Machine-learning estimates for known or invented materials (not first-principles results):

Ho replacing Sr in SrZnPF in P4/nmm was studied in ML-r²SCAN with HSE06 band edges (remark: further charges may be stable; 4f levels left out), where its ε(+1/0) − Ev equals 1.7 eV. Fm-3m HfN(100) on I-43d Bi4Ge3O12(100) was studied in ML-r²SCAN+rVV10 with HSE06 band edges (remark: this method failed a lab check), where its n-type SBH equals 1.4 eV.